Estimates from a network trained on simulations for materials that may not exist (not calculations):

With ML-r²SCAN+rVV10, we obtain for triclinic RbSbTe<sub>2</sub> in P-1 a predicted energy band gap of 1.19 eV.
With ML-HSE06, we obtain for rhombohedral BeGa<sub>2</sub>GeN<sub>4</sub> in R32 a high-frequency dielectric constant ε<sub>∞</sub> of 4.98.
Calculations on orthorhombic Ho<sub>3</sub>AlC<sub>3</sub> in Pnma with ML-HSE06 yield a formation energy per atom of -0.40 eV atom⁻¹.
With ML-HSE06, we obtain for CaCu2SnGeTe4 in Cm a predicted energy band gap of 0.66 eV.
Calculations on C10H8I3InO2 in P-1 with ML-r2SCAN yield a static dielectric constant ε<sub>0</sub> of 4.74.
Calculations on cubic Al<sub>16</sub>SiAs<sub>15</sub> in I-43m with ML-r²SCAN, quasi-harmonic to first order yield an α<sub>V</sub>/3 at 300 K (r2SCAN) of 4.6 10⁻⁶/K.
Calculations on RuGa on H-terminated diamond(001) with ML-r²SCAN with HSE06 band edges (remark: this method failed a lab check) yield an n-type Schottky barrier of 4.91 eV.
Calculations on a (113) slab of tetragonal ErTiP in P4/nmm with ML-r2SCAN yield a DFT-r2SCAN adsorption energy of atomic chlorine of -3.37 eV.
Calculations on Hf6O11 in Pmm2 with ML-r2SCAN yield an electron effective mass m* of 1.79 m_e.
With ML-r2SCAN, we obtain for tetragonal La<sub>2</sub>IrCu<sub>3</sub>Sn<sub>4</sub> in P-4m2 a plasma energy ħω_p of 4.15 eV.
With ML-r2SCAN, we obtain for tetragonal Ti<sub>10</sub>CuIn<sub>5</sub> in I422 a formation energy per atom of -0.17 eV atom⁻¹.
With ML-r2SCAN, we obtain for trigonal Mg<sub>2</sub>Cu<sub>2</sub>Sb<sub>2</sub>O<sub>9</sub> in P-3c1 an elastic shear modulus of 76 GPa.